Formula, Symmetry, Functional, Unscreened plasma energy of free electrons [eV]
Bi6C3ON2, C2/m, ML-DFT-r2SCAN, 3.1
hexagonal BaPt4Zn6, "P-6m2, No. 187", ML-DFT-r2SCAN, 4.7
SrCuBeGe2, I-4m2, ML-DFT-r2SCAN, 4.6
monoclinic Ce5Tl6Sb7Te3S4, "Cm, No. 8", ML-r2SCAN+rVV10, 1.3
orthorhombic Rh6Ga5Zn, "Cmmm, No. 65", ML-DFT-r2SCAN, 4.9
orthorhombic Pt2HfAl, "Pnma, No. 62", ML-DFT-r2SCAN, 2.4
tetragonal TaNi6Ge, "P4/mmm, No. 123", ML-DFT-r2SCAN, 2.7
cubic YMg2ScAl2In2, "F-43m, No. 216", ML-DFT-r2SCAN, 4.4
orthorhombic ZrNiAu2, "Pmmn, No. 59", ML-DFT-r2SCAN, 4.1
HfY2Au2, P4/mbm, ML-DFT-r2SCAN, 2.7
cubic Hf5Mg9Si4Ni4, "Im-3, No. 204", ML-DFT-r2SCAN, 2.1
tetragonal O5GaPt2, "P-4m2, No. 115", ML-DFT-r2SCAN, 2.1
tetragonal Ca2Y4Ni3Pt3, "P4/mmm, No. 123", ML-DFT-r2SCAN, 3.6
La24Mg3Zn21Cu8Ge16, R3m, ML-DFT-r2SCAN, 1.7
Ge2IrO4, P4/ncc, ML-DFT-r2SCAN, 1.8
Pr3AlN, Pm-3m, ML-DFT-r2SCAN, 3.3
cubic Dy2CoGa6, "Fm-3m, No. 225", ML-DFT-r2SCAN, 3.9
Ca2La9VIr3, Imm2, ML-DFT-r2SCAN, 1.5
monoclinic TiSc2Y3N6, "C2/m, No. 12", ML-DFT-r2SCAN, 3.8
monoclinic Sc6CaSe3Te2, "C2/m, No. 12", ML-DFT-r2SCAN, 2.6
tetragonal FeCo3Al4, "P4/mmm, No. 123", ML-DFT-r2SCAN, 3.6
rhombohedral V2Ga9Pd4, "R-3m, No. 166", ML-DFT-r2SCAN, 3.0
orthorhombic CePdSn, "Pnma, No. 62", ML-DFT-r2SCAN, 2.3
tetragonal PdRh2Ir, "I4/mmm, No. 139", ML-DFT-r2SCAN, 6.7